Machine-learning estimates:

[ML-DFT (r2SCAN)] Al1 Bi2 Sr6 (Fm3̄m, No. 225): elastic tensor component C44 = 16.8 GPa